These calculated values have been blurred a little, so none is exact

polar orthorhombic HfO2 in Pca21, F at a site normally held by O and the Y-on-Hf substitution on neighbouring sites
functional: approximate HSE06
binding energy (positive if they attract) (F_O(+1) + Y_Hf(0) → F_O–Y_Hf(+1)): 0.54 eV

beta-Ga2O3 in C2/m, S_O-V_Ga pair
functional: approximate HSE06
remark: S_O–v_Ga(+3) can rearrange into a lower defect; S_O–v_Ga can rearrange into a lower defect; v_Ga(+1) can rearrange into a lower defect; the host may rearrange around v_Ga(+1); v_Ga can rearrange into a lower defect
energy lowering upon pairing, S_O(+2) + v_Ga(+1) → S_O–v_Ga(+3): 7.1 eV

C-type Y2O3, nearest-neighbor pair of Si on the Y site and Ca substituting for Y
functional: approximate HSE06
binding energy, neutral complex from neutral partners: 4.85 eV

zinc-blende GaP, nearest-neighbour configuration of substitutional O on the P site and the Te_P substitutional defect
functional: approximate HSE06
remark: the host may rearrange around O_P–Te_P(0)
association energy for O_P(-1) + Te_P(+1) → O_P–Te_P(0): 0.78 eV

Si2N2O in Cmc21, nearest-neighbor pair of the Si vacancy and substitutional F on the O sublattice
functional: approximate HSE06
remark: the host may rearrange around F_O–v_Si(+1); v_Si can rearrange into a lower defect
binding energy (positive if they attract) (F_O(+1) + v_Si(0) → F_O–v_Si(+1)): 3.54 eV

4H-SiC, C-site Cl complexed with Si-site vanadium
functional: approximate HSE06 hybrid DFT
binding energy (positive if they attract) (Cl_C(+3) + vanadium_Si(0) → Cl_C–vanadium_Si(+3)): 1.07 eV

quartz-type GeO2, Si_Ge substitution beside a nitrogen atom occupying an oxygen site
functional: approximate HSE06
defect-pair binding energy for N_O(-1) + Si_Ge(0) → N_O–Si_Ge(-1): -0.58 eV

zinc-blende InP in F-43m, phosphorus atom occupying an indium site paired with phosphorus replacing an indium atom
functional: approximate HSE06
binding energy (positive if they attract) (P_In(0) + P_In(0) + 2 e⁻ → P_In–P_In(-2)): 1.45 eV

wurtzite GaN, nearest-neighbour pair of the Ge-on-Ga substitution and Be occupying one Ga site
functional: approximate HSE06
charge-neutral pair binding energy: 3.83 eV

diamond, first-neighbour pair formed by Ge at a site normally held by C and B occupying one C site
functional: approximate HSE06
complex binding energy for total charge -1: -1.1 eV

molybdenite (MoS2) in P63/mmc, first-neighbour pair formed by C on the S sublattice and Re on the Mo sublattice
functional: approximate HSE06
remark: the donor level of Re_Mo is probably too deep
energy gain upon C_S(-1) + Re_Mo(+1) → C_S–Re_Mo(0): 0.53 eV

wurtzite AlN, nearest-neighbor pair of interstitial H and a Be_Al substitution
functional: approximate HSE06
neutral complex dissociation energy: 4.86 eV

HfSiO4 in I41/amd, complex of a Ti_Hf substitution and a vacancy on the O site
functional: approximate HSE06
remark: some electrons of Ti_Hf–v_O(-3) may be the host's own
energy lowering upon pairing, Ti_Hf(-1) + v_O(-2) → Ti_Hf–v_O(-3): -0.02 eV

HfZrO4 in Pc, Ta occupying one Hf site adjacent to Sr occupying one Hf site, an ordered alloy
functional: approximate HSE06
energy gain upon Sr_Hf(-2) + Ta_Hf(0) → Sr_Hf–Ta_Hf(-2): 0.01 eV

zinc-blende CdTe in F-43m, Cl on Te's site next to Na on Cd's site
functional: approximate HSE06
binding energy at E_F = mid-gap: 0.77 eV

zinc-blende GaAs, Mg-on-Ga substitution and Cu occupying one Ga site side by side
functional: approximate HSE06
complex binding energy with E_F at mid-gap: -0.49 eV